Learned estimates of DFT results for possibly hypothetical materials (not calculations):

CaZr$_{3}$Rh$_{4}$ [R-3m] by ML-DFT-r2SCAN → plasma frequency ω$_{p}$ 4.29 eV